Q: What does ML-r2SCAN with HSE06 band edges give for W on Ta's site in TaON (space group C2/m) (remark: further charges may be stable)?
A: The acceptor level (0/-) below Ec is 0.23 eV.

Task: estimate the ML-r2SCAN result for La2IrPt3Al4 (space group #12).
Answer: absorption cross section per unit volume of a small sphere in water from 400 to 700 nm 20.9 μm²/μm³

Task: estimate the ML-r2SCAN result for Ti2SnRh3 (space group #74).
Answer: predicted electronic band gap Eg with SOC included 0.00 eV

Task: estimate the ML-r2SCAN result for Nb2ZnBi (space group I4/mmm).
Answer: imaginary part of the dielectric function at 633 nm 22.8

Task: estimate the ML-r2SCAN+U result for Ra2Cr7O14 (space group #166).
Answer: mass per unit volume 5.97 g/cm^3

Task: estimate the ML-r2SCAN result for Y3FeCo8 (space group #166).
Answer: figure of merit ρλ along the optimal transport axis 14.8 ×10⁻¹⁶ Ω m²

Task: estimate the ML-r2SCAN result for Sc4Ru3 (space group #166).
Answer: largest spin magnetic moment in an atom-centered sphere 0.32 Bohr magnetons

Q: What does ML-r2SCAN give for CaScNiMo10Rh (space group #164)?
A: The TD is 380 K.